Values estimated by a neural network for materials that may not exist

With ML-r²SCAN+rVV10 shifted to the HSE06 gap, we obtain for C10H8Cu3I3Ge2S [P-1] an absorption coefficient at 589 nm from direct transitions of 0.0 per μm.

Calculations on Sb3AlTe6 [No. 14] with ML-r²SCAN shifted to the HSE06 gap yield an absorption coefficient at 589 nm from direct transitions of 50.4 per μm.

With ML-r²SCAN+U shifted to the HSE06 gap, we obtain for LaCr3(BO3)4 [No. 15] an absorption coefficient at 589 nm from direct transitions of 0.0 per μm.

Calculations on Cs2MnSe2 (cesium manganese selenide) [No. 10] with ML-r²SCAN+rVV10 shifted to the HSE06 gap yield an absorption coefficient at 589 nm from direct transitions of 0.0 per μm.

With ML-r²SCAN shifted to the HSE06 gap, we obtain for barite-type KClO4 an absorption coefficient at 589 nm from direct transitions of 0.0 per μm.

With ML-r²SCAN shifted to the HSE06 gap, we obtain for Na3Mg2NbO6 (sodium magnesium niobium oxide) [No. 70] an absorption coefficient at 589 nm from direct transitions of 0.0 per μm.

Calculations on Gd2Cu(SO4)2(TeO3)2 [P-1] with ML-r²SCAN shifted to the HSE06 gap yield an absorption coefficient at 589 nm from direct transitions of 0.0 per μm.

With ML-r²SCAN+U shifted to the HSE06 gap, we obtain for BFe(PO4)2 [No. 12] an absorption coefficient at 589 nm from direct transitions of 0.0 per μm.

Calculations on MnV2O6 [C2/c] with ML-r²SCAN+U shifted to the HSE06 gap yield an absorption coefficient at 589 nm from direct transitions of 0.0 per μm.

Calculations on V12WO33 (vanadium tungsten oxide) [No. 1] with ML-r²SCAN shifted to the HSE06 gap yield an absorption coefficient at 589 nm from direct transitions of 0.0 per μm.

Calculations on K2Cs2PbBr6 (potassium cesium lead bromide) [No. 12] with ML-r²SCAN+rVV10 shifted to the HSE06 gap yield an absorption coefficient at 589 nm from direct transitions of 0.0 per μm.

Calculations on NaSr2SbS [No. 123] with ML-r²SCAN+rVV10 shifted to the HSE06 gap yield an absorption coefficient at 589 nm from direct transitions of 8.4 per μm.

With ML-r²SCAN+U shifted to the HSE06 gap, we obtain for Ac2Co5B3O15 [No. 11] an absorption coefficient at 589 nm from direct transitions of 0.0 per μm.

With ML-r²SCAN+U shifted to the HSE06 gap, we obtain for Rb2ZnCoF6 [Pm] an absorption coefficient at 589 nm from direct transitions of 0.0 per μm.

With ML-r²SCAN shifted to the HSE06 gap, we obtain for BaCl2F8 [No. 82] an absorption coefficient at 589 nm from direct transitions of 0.0 per μm.

With ML-r²SCAN+rVV10 shifted to the HSE06 gap, we obtain for Ti3VP4H6O6 [I-4] an absorption coefficient at 589 nm from direct transitions of 6.7 per μm.

With ML-r²SCAN+rVV10 shifted to the HSE06 gap, we obtain for CsLiTlI3 [Cmcm] an absorption coefficient at 589 nm from direct transitions of 0.0 per μm.

With ML-r²SCAN shifted to the HSE06 gap+SOC, we obtain for Al2SiSeS4 [Imm2] an absorption coefficient at 589 nm from direct transitions of 0.0 per μm.

With ML-r²SCAN shifted to the HSE06 gap, we obtain for La2ZrS5 (lanthanum zirconium sulfide) [No. 62] an absorption coefficient at 589 nm from direct transitions of 0.2 per μm.

Calculations on Cs3Ni2Ge2O11 [No. 14] with ML-r²SCAN+U shifted to the HSE06 gap yield an absorption coefficient at 589 nm from direct transitions of 0.0 per μm.

With ML-r²SCAN shifted to the HSE06 gap, we obtain for La3GdO6 (lanthanum gadolinium oxide) [No. 148] an absorption coefficient at 589 nm from direct transitions of 0.0 per μm.

Calculations on Rb2Ca(SeO4)2 [No. 166] with ML-r²SCAN shifted to the HSE06 gap yield an absorption coefficient at 589 nm from direct transitions of 0.0 per μm.

With ML-r²SCAN+rVV10 shifted to the HSE06 gap, we obtain for Ta(AsO3)(TeO3) [P21] an absorption coefficient at 589 nm from direct transitions of 0.0 per μm.

With ML-r²SCAN shifted to the HSE06 gap, we obtain for Pd2Ga2O7 (palladium gallium oxide) [No. 227] an absorption coefficient at 589 nm from direct transitions of 0.0 per μm.

Calculations on CsBa8In4Ag3Se16 [P-1] with ML-r²SCAN+rVV10 shifted to the HSE06 gap yield an absorption coefficient at 589 nm from direct transitions of 0.0 per μm.

Calculations on Sc(ORb)3 [No. 148] with ML-r²SCAN shifted to the HSE06 gap yield an absorption coefficient at 589 nm from direct transitions of 0.0 per μm.

With ML-r²SCAN shifted to the HSE06 gap, we obtain for Al5S5Cl [No. 202] an absorption coefficient at 589 nm from direct transitions of 0.0 per μm.

With ML-r²SCAN+rVV10 shifted to the HSE06 gap, we obtain for Cs2MoSe4 (cesium molybdenum selenide) [No. 62] an absorption coefficient at 589 nm from direct transitions of 5.0 per μm.

Calculations on BaAgCuS2 (barium silver copper sulfide) [No. 67] with ML-r²SCAN+rVV10 shifted to the HSE06 gap yield an absorption coefficient at 589 nm from direct transitions of 0.1 per μm.

Calculations on Rb2PuCl6 (rubidium plutonium chloride) [No. 166] with ML-r²SCAN+U+rVV10 shifted to the HSE06 gap yield an absorption coefficient at 589 nm from direct transitions of 0.0 per μm.

Calculations on Cs9Li2Bi5Te9Se4 [No. 15] with ML-r²SCAN+rVV10 shifted to the HSE06 gap yield an absorption coefficient at 589 nm from direct transitions of 4.7 per μm.

With ML-r²SCAN shifted to the HSE06 gap, we obtain for Ba2MgB6C6 [No. 140] an absorption coefficient at 589 nm from direct transitions of 29.0 per μm.